Compound	Method	Remark	Dens. [g/cm3]
a-(Ta₂O₅)₀.₃₆₁(SiO₂)₀.₄₆₃(TiO₂)₀.₁₀₉(HfO₂)₀.₀₆₈	ML-r2SCAN+rVV10	a learned potential made the glass	5.54